Estimated by a model fitted to DFT

HfO2 (Pca21), C on O's site next to W on Hf's site by ML-estimated HSE06 (remark: shallow levels aren't counted) => transition level above valence band (-1/-2) 4.66 eV